Estimated by a model fitted to DFT

ML-predicted HSE06 predicts that a calcium-for-gallium substitution next to nitrogen in an interstitial position in zinc-blende GaAs in No. 216 (remark: shallow levels aren't counted) has a transition level above valence band (-1/-2) of 1.13 eV.
surrogate HSE06 predicts that a beryllium-for-aluminum substitution next to a lanthanum-for-aluminum substitution in α-Al2O3 in No. 167 has a binding energy (positive if they attract) (Be_Al(0) + La_Al(0) → Be_Al–La_Al(0)) of 0.95 eV.
ML-estimated HSE06 gives a phosphorus-for-silicon substitution next to a rhenium-for-silicon substitution in quartz (SiO2) in No. 154 a binding energy (positive if they attract) (P_Si(+1) + Re_Si(-1) → P_Si–Re_Si(0)) of 1.99 eV.
ML-estimated HSE06 predicts that a boron-for-carbon substitution next to a tellurium-for-carbon substitution in 3C-SiC in No. 216 has a binding energy (positive if they attract) (B_C(-1) + Te_C(+2) → B_C–Te_C(+1)) of 1.06 eV.
estimated r2SCAN predicts that interstitial germanium (Ge_i) diffusion in zircon-type HfSiO4 in No. 141 (q=-2) has a migration barrier of 0.84 eV.
ML-HSE06 predicts that a copper-for-calcium substitution next to vanadium in an interstitial position in α-CaF2 (remark: shallow levels aren't counted) has a transition level above valence band (+2/+1) of 2.47 eV.
ML-estimated HSE06 predicts that a magnesium-for-gallium substitution next to nitrogen in an interstitial position in monoclinic Ga2O3 (remark: shallow levels aren't counted) has a transition level above valence band (-1/-2) of 3.33 eV.
surrogate HSE06 predicts that an yttrium-for-lanthanum substitution next to fluorine in an interstitial position in rhombohedral LaAlO3 has a binding energy (positive if they attract) (Y_La(0) + F_i(+1) → Y_La–F_i(+1)) of 0.27 eV.
estimated HSE06 gives a magnesium-for-boron substitution next to fluorine in an interstitial position in h-BN in No. 194 a binding energy (positive if they attract) (Mg_B(0) + F_i(+1) → Mg_B–F_i(+1)) of 2.19 eV.
ML-r2SCAN predicts that I migration by the interstitial mechanism in HfO2 in P21/c (monoclinic, charge +1) has a migration barrier of 1.87 eV.
surrogate HSE06 predicts that a substitutional nitrogen atom next to a substitutional palladium atom in diamond cubic Si (remark: shallow levels aren't counted) has a transition level above valence band (0/-1) of 0.62 eV.
ML-estimated HSE06 predicts that an aluminum-for-strontium substitution next to an yttrium-for-strontium substitution in antiferrodistortive SrTiO3 has a binding energy (positive if they attract) (between neutral defects) of -0.15 eV.
ML-HSE06 gives Li on Mg's site next to interstitial Fe in MgO in Fm-3m a binding energy (positive if they attract) (Li_Mg(-1) + Fe_i(0) → Li_Mg–Fe_i(-1)) of 0.29 eV.
ML-predicted HSE06 gives a rhenium-for-lanthanum substitution next to potassium in an interstitial position in hexagonal La2O3 a binding energy (positive if they attract) (Re_La(+4) + K_i(+1) → Re_La–K_i(+5)) of 0.03 eV.
ML-estimated HSE06 gives a calcium-for-indium substitution next to a phosphorus-for-oxygen substitution in bixbyite In2O3 a binding energy (positive if they attract) (Ca_In(-1) + P_O(+5) → Ca_In–P_O(+4)) of 2.54 eV.
ML-HSE06 gives a substitutional zinc atom next to vanadium in an interstitial position in alpha-Ge a binding energy (positive if they attract) (Zn_Ge(-2) + vanadium_i(+2) + h⁺ → Zn_Ge–vanadium_i(+1)) of 1.49 eV.
ML-HSE06 predicts that a manganese-for-gallium substitution next to a zinc-for-gallium substitution in wurtzite GaN in No. 186 has a binding energy (positive if they attract) (Mn_Ga(0) + Zn_Ga(-1) → Mn_Ga–Zn_Ga(-1)) of 0.2 eV.
ML-estimated HSE06 predicts that a tin-for-zirconium substitution next to an yttrium-for-zirconium substitution in zircon-type ZrSiO4 has a binding energy (positive if they attract) (Sn_Zr(0) + Y_Zr(-1) → Sn_Zr–Y_Zr(-1)) of 0.02 eV.
surrogate HSE06 predicts that vacancy-assisted diffusion of substitutional strontium on gallium sites in zinc-blende GaP in No. 216 (q=-4) has a migration barrier of 2.41 eV.
estimated HSE06 gives a gallium-on-antimony antisite defect next to a tin-for-gallium substitution in zinc-blende GaSb a binding energy (positive if they attract) (Fermi level at mid-gap) of 0.86 eV.
surrogate r2SCAN gives Ta migration by the vacancy mechanism in TiO2 in P42/mnm (rutile, on Ti's site, paired with a vacancy of Ti, charge -3) a migration barrier of 2.55 eV.
ML-estimated HSE06 gives a hafnium-for-indium substitution next to a tantalum-for-zinc substitution in InGaZnO4 (indium gallium zinc oxide) in No. 10 (ordered arrangement of the alloy atoms) (remark: shallow levels aren't counted) a transition level below conduction band (+4/+3) of 0.76 eV.
ML-HSE06 gives a gallium-for-hafnium substitution next to a lanthanum-for-zirconium substitution in ordered Hf0.5Zr0.5O2 in No. 7 (ordered arrangement of the alloy atoms) a binding energy (positive if they attract) (Ga_Hf(-3) + La_Zr(-1) → Ga_Hf–La_Zr(-4)) of -0.14 eV.
ML-HSE06 predicts that a substitutional phosphorus atom next to sodium in an interstitial position in C in No. 227 has a binding energy (positive if they attract) (P_C(+1) + Na_i(+1) → P_C–Na_i(+2)) of -1.38 eV.